Estimates, from a fitted model

For each compound: ML-estimated point of fusion [K]; ML-estimated thermal conductivity [W m⁻¹ K⁻¹]; ML-estimated enthalpy of formation from the elements [eV/atom]
NdPbCuS3 | 1300 0.78 -1.24
YSbO4 | 2100 5.6 -2.70
Ca5SiAs3 | 1800 1.6 -1.05
Cs6LaSb2Cl15 | 800 0.31 -1.92
CeSbS | 1900 5.7 -1.71
KAl2 | 910 22 -0.05
Ca0.73Ba0.27F2 | 1500 3.4 -4.24
ICl0.2Br0.8 | 330 0.61 -0.14
YCo | 1400 14 -0.17
Tl2Ga3S3Br23 | 420 0.56 -0.57
K2TeIn6 [Fm-3m] | 760 6.0 -0.37
ScGe5 | 900 24 -0.27
Na6Sb2Te3Se3 | 850 0.58 -0.83
YTlF4 | 1100 1.5 -3.50
Ge3SiCo2 | 1200 37 -0.19
RbGaSe2 [I4/mcm] | 1100 1.4 -1.12
InH | 420 21 0.16
Rb2SnP2S6 | 840 0.78 -0.79
Rb2CuF4 [Pnma] | 910 1.3 -2.57
EuRh3 | 1700 18 -0.38
Tm3Al5O12 | 2200 9 -3.68
KAg4Se3 | 1000 0.34 -0.40
Cu(IO4)2 | 600 2.9 -0.30
CaZn1.2Pd0.8 [Imma] | 1100 45 -0.56